Estimated by a model fitted to DFT

GaN, Se_N–Zn_Ga pair
functional: surrogate HSE06
remark: shallow levels aren't counted
charge-state transition level (0/+1) under the CBM: 3.18 eV

Si, S_Si–Fe_i pair
functional: surrogate HSE06
remark: shallow levels aren't counted
charge-state transition level (+1/+2) under the CBM: 0.82 eV

AlN, Li_Al–Mn_Al pair
functional: ML-predicted HSE06
remark: shallow levels aren't counted
charge-state transition level (+1/+2) under the CBM: 5.45 eV

4H-SiC, Ga_C–C_i pair
functional: ML-estimated HSE06
remark: shallow levels aren't counted
charge-state transition level (+2/+3) under the CBM: 2.48 eV

fluorite CaF2, Ba_Ca–H_i pair
functional: ML-estimated HSE06
remark: shallow levels aren't counted
charge-state transition level (−1/+1) under the CBM: 3.4 eV

zinc-blende GaP (space group F-43m), La on Ga's site next to a vacancy of Ga
functional: ML-HSE06
remark: shallow levels aren't counted
charge-state transition level (−3/−2) under the CBM: 1.05 eV

cubic BAs (space group F-43m), O_As–Na_i pair
functional: estimated HSE06
remark: shallow levels aren't counted
charge-state transition level (0/+1) under the CBM: 1.27 eV

Si2N2O (space group Cmc21), Ba on Si's site next to a vacancy of O
functional: ML-HSE06
remark: shallow levels aren't counted
charge-state transition level (0/+1) under the CBM: 5.31 eV

2H-WSe2, La_W–Nb_W pair
functional: ML-HSE06
remark: shallow levels aren't counted
charge-state transition level (0/+1) under the CBM: 1.36 eV

zinc-blende CdTe (space group F-43m), As on Te's site next to interstitial vanadium (V, which isn't a vacancy)
functional: ML-HSE06
remark: shallow levels aren't counted
charge-state transition level (0/+1) under the CBM: 0.74 eV

rutile SnO2 (space group P42/mnm), Be on Sn's site next to Zn on Sn's site
functional: ML-predicted HSE06
remark: shallow levels aren't counted
charge-state transition level (−1/0) under the CBM: 1.65 eV

monoclinic HfO2 (space group P21/c), Lu on Hf's site next to interstitial Co
functional: ML-estimated HSE06
remark: shallow levels aren't counted
charge-state transition level (−2/−1) under the CBM: 0.38 eV